{"compound": "Cs2RbBO3", "space_group": "Pmm2, orthorhombic", "method": "ML-r²SCAN", "effective mass of electrons [mₑ]": 0.48}